| Compound | Space group | Theory | max. plasma freq. [eV] |
|---|---|---|---|
| TaSiMoAs | P4/nmm | ML-r2SCAN | 3.44 |